Q: What does ML-r²SCAN+rVV10 with HSE06 band edges give for the tetragonal Ba2HfS4(001)/rhombohedral KYS2(10-14) interface?
A: The electron barrier from KYS2 into Ba2HfS4 is -1.41 eV.

Task: estimate the ML-r²SCAN+rVV10 with HSE06 band edges result for P42/mnm CoF2(100) on R-3m Bi2Se3(0001).
Answer: electron barrier from Bi2Se3 into CoF2 2.81 eV

Q: What does ML-r²SCAN+rVV10 with HSE06 band edges give for the tetragonal SnF4(001)/cubic C(100) interface?
A: The electron barrier from C into SnF4 is -3.29 eV.

Task: estimate the ML-r²SCAN+rVV10 with HSE06 band edges result for F-43m ZnTe(110) on P2/c GdTaO4(001) (remark: 4f levels left out).
Answer: electron barrier from GdTaO4 into ZnTe -0.12 eV

Task: estimate the ML-r²SCAN+rVV10 with HSE06 band edges result for the cubic GeTe(100)/orthorhombic CaTiO3(100) interface, coincidence cell 2.
Answer: electron barrier from CaTiO3 into GeTe 0.16 eV

Task: estimate the ML-r²SCAN+rVV10 with HSE06 band edges result for P63mc CuI(11-20) on P42/mnm MgF2(110).
Answer: electron barrier from MgF2 into CuI -1.30 eV

Task: estimate the ML-r²SCAN+rVV10 with HSE06 band edges result for the rhombohedral AlF3(0001)/hexagonal WSe2(0001) interface.
Answer: electron barrier from WSe2 into AlF3 0.53 eV

Q: What does ML-r²SCAN+rVV10 with HSE06 band edges give for F-43m GaP(110) on Pm-3m KMgF3(100)?
A: The electron barrier from KMgF3 into GaP is -3.44 eV.

Task: estimate the ML-r²SCAN+rVV10 with HSE06 band edges result for the tetragonal Rb2HgO2(001)/tetragonal ZnF2(110) interface.
Answer: electron barrier from ZnF2 into Rb2HgO2 2.55 eV

Task: estimate the ML-r²SCAN+rVV10 with HSE06 band edges result for the tetragonal Cs2HgO2(110)/tetragonal CuAlS2(110) interface.
Answer: electron barrier from CuAlS2 into Cs2HgO2 -0.79 eV

Q: What does ML-r²SCAN+rVV10 with HSE06 band edges give for the hexagonal K3Sb(0001)/hexagonal MoTe2(0001) interface, coincidence cell 2?
A: The electron barrier from MoTe2 into K3Sb is 0.43 eV.

Task: estimate the ML-r²SCAN+rVV10 with HSE06 band edges result for the orthorhombic Zn2SnO4(100) [spinel (110)]/tetragonal MnF2(101) interface.
Answer: electron barrier from MnF2 into Zn2SnO4 -2.32 eV

Task: estimate the ML-r²SCAN+rVV10 with HSE06 band edges result for the cubic GaN(110)/cubic SnTe(100) interface.
Answer: electron barrier from SnTe into GaN 0.39 eV

Q: What does ML-r²SCAN+rVV10 with HSE06 band edges give for the cubic SrF2(110)/zinc-blende ZnTe(100) interface?
A: The electron barrier from ZnTe into SrF2 is 1.78 eV.

Task: estimate the ML-r²SCAN+rVV10 with HSE06 band edges result for the hexagonal InN(11-20)/β-In2S3(001) interface.
Answer: electron barrier from In2S3 into InN -1.09 eV

Q: What does ML-r²SCAN+rVV10 with HSE06 band edges give for the monoclinic Ga2O3(100)/SnSe(010) [Cmcm] interface?
A: The electron barrier from SnSe into Ga2O3 is 0.29 eV.

Q: What does ML-r²SCAN+rVV10 with HSE06 band edges give for the cubic K2Pt(111)/rhombohedral LaAlO3(01-12) interface, coincidence cell 3?
A: The electron barrier from LaAlO3 into K2Pt is -1.75 eV.

Task: estimate the ML-r²SCAN+rVV10 with HSE06 band edges result for the wurtz-stannite Cu2ZnSiS4(010)/Ga4C3(110) [I-43d] interface.
Answer: electron barrier from Ga4C3 into Cu2ZnSiS4 0.49 eV

Q: What does ML-r²SCAN+rVV10 with HSE06 band edges give for the fluorite ThO2(111)/hexagonal MoS2(0001) interface?
A: The electron barrier from MoS2 into ThO2 is 3.34 eV.

Q: What does ML-r²SCAN+rVV10 with HSE06 band edges give for the orthorhombic Ca2Sn(100)/cubic MgTe2(100) interface?
A: The electron barrier from MgTe2 into Ca2Sn is -0.09 eV.

Task: estimate the ML-r²SCAN+rVV10 with HSE06 band edges result for Pnma Zr3N4(101) on I-42m Cu2HgSiTe4(001).
Answer: electron barrier from Cu2HgSiTe4 into Zr3N4 0.59 eV

Q: What does ML-r²SCAN+rVV10 with HSE06 band edges give for I41/a BaWO4(101) on Cmcm Gd3NbO7(100) (remark: 4f levels left out)?
A: The electron barrier from Gd3NbO7 into BaWO4 is 0.66 eV.

Q: What does ML-r²SCAN+rVV10 with HSE06 band edges give for the rhombohedral RbTbSe2(10-11)/cubic CuBr(110) interface (remark: 4f levels left out)?
A: The electron barrier from CuBr into RbTbSe2 is 0.37 eV.

Q: What does ML-r²SCAN+rVV10 with HSE06 band edges give for the monoclinic Ba2ZnO3(001)/brownmillerite Ba2In2O5(100) interface?
A: The electron barrier from Ba2In2O5 into Ba2ZnO3 is 1.37 eV.

Task: estimate the ML-r²SCAN+rVV10 with HSE06 band edges result for P63/mmc BN(0001) on Pnma SrY2O4(001).
Answer: electron barrier from SrY2O4 into BN 0.42 eV

Task: estimate the ML-r²SCAN+rVV10 with HSE06 band edges result for Cc Cu2GeSe3(010) on Fm-3m PbTe(100).
Answer: electron barrier from PbTe into Cu2GeSe3 0.22 eV

Q: What does ML-r²SCAN+rVV10 with HSE06 band edges give for the stannite Cu2CdSnTe4(101)/cubic AlAs(110) interface?
A: The electron barrier from AlAs into Cu2CdSnTe4 is -0.78 eV.

Q: What does ML-r²SCAN+rVV10 with HSE06 band edges give for the cubic ZrO2(111)/cubic AlP(110) interface?
A: The electron barrier from AlP into ZrO2 is 0.18 eV.

Q: What does ML-r²SCAN+rVV10 with HSE06 band edges give for the hexagonal YCuO2(10-10)/tetragonal SnO2(110) interface?
A: The electron barrier from SnO2 into YCuO2 is 3.11 eV.

Q: What does ML-r²SCAN+rVV10 with HSE06 band edges give for the tetragonal Sr4P2O(001)/cubic InAs(111)A interface?
A: The electron barrier from InAs into Sr4P2O is 1.19 eV.

Q: What does ML-r²SCAN+rVV10 with HSE06 band edges give for the orthorhombic LaAsTe(101)/monoclinic NdSe2(100) interface (remark: 4f levels left out)?
A: The electron barrier from NdSe2 into LaAsTe is 0.34 eV.

Task: estimate the ML-r²SCAN+rVV10 with HSE06 band edges result for Pm-3m SrMnO3(100) on P212121 GeF2(011).
Answer: electron barrier from GeF2 into SrMnO3 -3.44 eV